At the ML-DFT-HSE06 level, the (1 0 0) face of Bi$_2$La$_2$O$_7$ (space group P2$_1$) (from the bulk band edges) shows an IP of 5.26 eV.